# Surrogate-model predictions for possibly hypothetical materials (not first-principles results)

Within ML-r2SCAN+rVV10, trigonal Cd2GaAsS2 (11-20) [P3m1, trigonal] is found to have a VBM depth below vacuum of 5.7 eV.
The (2 2 1) face of orthorhombic In4Al2S9 (indium aluminum sulfide) [Cmc2_1, orthorhombic] was studied in ML-r2SCAN+rVV10, where its VBM depth below vacuum equals 6.4 eV.
Within ML-r2SCAN+rVV10, the (0001) surface of Ho2CF2 [P-3m1] (remark: 4f levels left out) is found to have a VBM depth below vacuum of 4.0 eV.
orthorhombic InHf2O4N (1 1 0) [Cmcm, orthorhombic] was studied in ML-r2SCAN, where its VBM depth below vacuum equals 5.9 eV.
The (1 0 0) face of monoclinic Y4Ga2O9 (yttrium gallium oxide) [C2/m, monoclinic] was studied in ML-r2SCAN, where its VBM depth below vacuum equals 5.7 eV.
The (10-12) surface of NdHCl2 [P63/mmc] was studied in ML-r2SCAN+rVV10 (remark: 4f levels left out), where its VBM depth below vacuum equals 6.8 eV.
Within ML-r2SCAN+rVV10, the (101) surface of Tl2MgS2 [Ibam] is found to have a VBM depth below vacuum of 4.8 eV.
The (113) surface of TlPb2BiO4 [P-1] was studied in ML-r2SCAN+rVV10, where its VBM depth below vacuum equals 4.7 eV.